About these data: all values are estimated by a machine-learned model of the named method and are neither calculated nor measured. Some random noise has been added.

The impurity-modified work of separation for a layer of W(110) on a substrate of SrO-terminated SrTiO<sub>3</sub>(001) (cubic perovskite type) with 4.9e14 S atoms per square centimetre sandwiched between them (remark: this method failed a lab check: a work of adhesion's change between two substrates), according to estimated r2SCAN+rVV10, is about 0.8 J m⁻².
Estimated relaxed interfacial work of separation for Fe(110) in contact with NaCl(110) (rock salt type) across an interface containing H at an areal density of 9.1 nm^-2 (remark: this method failed a lab check: a work of adhesion's change between two substrates) (estimated r2SCAN+rVV10): 0.5 J m⁻².
Q: What is the estimated r²SCAN relaxed work of separation (impurity left on the energetically preferred surface) for the Ru(0001)/La<sub>2</sub>SiO<sub>5</sub>(-101) (X1 oxyorthosilicate type) boundary decorated with 6.9 atoms of Al per square nanometre (remark: not checked against measurements)? A: 0.86 J m⁻².
Going by estimated r2SCAN+rVV10, the relaxed work of separation for a film of Ta(110) on Ti-terminated Ti<sub>2</sub>AlN(0001) (211 MAX type) with O at a dose of 5.2e14 cm^-2 at the interface (remark: this method has passed no lab check, and failed one on pairs that react) should be about 4.06 J m⁻².
Checked the estimated r²SCAN relaxed work of separation (cost per unit area of detaching the film, with the impurity on the more favourable face) for the Ag(111)/TiSi<sub>2</sub>(001) (C49 structure) boundary decorated with 8.4e14 atoms/cm² of P (remark: not checked against measurements) and got about 1.08 J m⁻².
We report the estimated r2SCAN+rVV10 work of separation (relaxed separated slabs minus the joined interface, per unit area, with the impurity on its preferred side) for an overlayer of Ru(0001) on O-terminated PdCoO<sub>2</sub>(0001) (delafossite type) with S at a coverage of 0.86 ML at the buried interface (remark: this method has passed no lab check, and failed one on pairs that react) as 0.9 J m⁻².
With exchange and correlation described by estimated r2SCAN+rVV10, the relaxed work of separation (impurity left on the energetically preferred surface) for the Ni(001)/O-terminated PtCoO<sub>2</sub>(0001) (delafossite type) boundary decorated with Ti at 0.50 monolayer coverage (remark: this method has passed no lab check, and failed one on pairs that react) is 3.90 J m⁻².
Method: estimated r2SCAN+rVV10; property: impurity-modified work of separation; structure: the Nb(110)/YF<sub>3</sub>(010) (β-YF3 type) boundary decorated with Zr at an areal density of 13.3 nm^-2 (remark: this method failed a lab check: a work of adhesion's change between two substrates); value: about 0.87 J m⁻².
